Estimates from a network trained on simulations for known or invented materials (not first-principles results):

AlInAs₂(100) [zincblende (110)] with a TiRu(100) overlayer, lattice match 2 | ML-r2SCAN+rVV10 (remark: this method failed a lab check) | work of interfacial separation: 3.04 J m⁻²
TaRh₅Co₄ in P4/mmm, tetragonal | ML-DFT-r2SCAN | bare plasma frequency ωpl: 4.56 eV
film of crystalline Nb₃Si on a-HfO₂ | ML-DFT-r2SCAN (remark: a learned potential made the glass) | unrelaxed Wad: 2.86 J m⁻²
Fr₃Al₂As₃ in P2₁/m, monoclinic, Al self-interstitial (Alᵢ) | ML-DFT-HSE06 (remark: further charges may be stable) | (1+/0) level relative to the valence band maximum: 1.26 eV
Ti₂B in Fm-3m, cubic | ML-DFT-r2SCAN | bulk modulus B0: 150 GPa
film of crystalline Zr₃Nb on a-ZrO₂, with 2 O/nm² at the interface | ML-DFT-r2SCAN (remark: a learned potential made the glass) | unrelaxed Wad: 4.06 J m⁻²
amorphous Ge37Ga21Se42 | ML-r2SCAN+D3 (remark: a learned potential made the glass) | energy of formation per atom: -0.24 eV/atom
LiI(100) on ZnSiO₃(110) | ML-r2SCAN+rVV10 with HSE06 band edges | valence band step from the substrate to the film: 2.46 eV
MgTa₂In₃C₃N in I4/mmm, tetragonal | ML-DFT-r2SCAN | formation enthalpy: -0.29 eV/atom
Im-3m W(110) on Cmcm Sr2Ta2O7(010) | ML-r2SCAN+rVV10 with HSE06 band edges (remark: this method failed a lab check) | electron barrier height: -0.03 eV
Al₃V₂Mn₃ in Immm, orthorhombic | ML-DFT-r2SCAN | rigidity modulus: 68 GPa
SrSiV2O8 in C2/m | ML-DFT-HSE06 | electronic part of the relative permittivity (εel): 3.39
Y₄Ir₂Cu in R-3m, rhombohedral | ML-r2SCAN, quasi-harmonic to first order | r2SCAN-calculated average linear thermal expansivity at T = 300 K: 10.2 ppm/K
non-crystalline yttrium silicon oxide (Si/(Y+Si) = 0.42) | ML-r2SCAN with HSE06's shift (remark: a learned potential made the glass; this method failed a lab check) | estimated Tauc band gap: 6.11 eV
CsTmSe₂ in R-3m, rhombohedral, substitutional As on the Se site (AsSe) | ML-r2SCAN+rVV10 with HSE06 band edges (remark: further charges may be stable; 4f levels left out) | acceptor ionization energy (0/1-): 0.97 eV
Ni₂GaFr₃ in P-4, tetragonal | ML-DFT-PBEsol | estimated electronic band gap: 0.00 eV
monolayer ZrNCl in contact with HfSiS | ML-r2SCAN+rVV10 | work per unit area to rigidly separate the interface: 0.24 J m⁻²
GeNbS in Immm, orthorhombic | ML-r2SCAN+rVV10 | rigidity modulus: 87 GPa
CuZn on Ge(111) | ML-r2SCAN with HSE06 band edges (remark: this method failed a lab check) | electron barrier height: 0.62 eV
MnO(SeO4) in P-1 | ML-r2SCAN+U | effective mass of a hole (m*h): 1.69 m0
NbRuNi₂ in P4/mmm, tetragonal | ML-DFT-r2SCAN | estimated electronic band gap: 0.00 eV
antifluorite beryllium carbide, substitutional N on the C site (NC) | ML-DFT-HSE06 (remark: further charges may be stable) | (1+/0) level relative to the valence band maximum: 1.88 eV
LuTaO₄ (lutetium tantalate) in I4₁/a, tetragonal | ML-DFT-HSE06 | estimated electronic band gap: 6.11 eV
amorphous Si72W24Al4 oxide | ML-r2SCAN+rVV10 (remark: a learned potential made the glass) | material density: 3.24 g cm⁻³
amorphous As50Ge39Te11 | ML-r2SCAN with HSE06's shift (remark: a learned potential made the glass; this method failed a lab check) | estimated Tauc band gap: 0.45 eV
LaGa₂/BP(001) metal-semiconductor junction | ML-r2SCAN with HSE06 band edges (remark: this method failed a lab check) | electron barrier height: 0.91 eV
Pm-3m ScAl3(111) on I-42m Zr3GeO8(101) | ML-r2SCAN+rVV10 with HSE06 band edges (remark: this method failed a lab check) | electron barrier height: 1.27 eV
BaAg6As4 in P-6m2 | ML-DFT-r2SCAN | rigidity modulus: 18.1 GPa
CaGa₂O₄ (calcium gallate) in Pmma, orthorhombic | ML-DFT-r2SCAN | rigidity modulus: 78 GPa
Sc₁₂GaB₃S₂₄ in Cmc2₁, orthorhombic | ML-DFT-r2SCAN (remark: without LO-TO splitting) | highest Γ-point phonon frequency: 702 cm⁻¹
Bi₂Sn₃Se₆ in R-3m, rhombohedral, (0001) slab | ML-r2SCAN+rVV10 | ionization energy: 5.49 eV
BaBeHfO₄ in Pna2₁, orthorhombic, (100) slab | ML-DFT-r2SCAN | ionization energy: 4.86 eV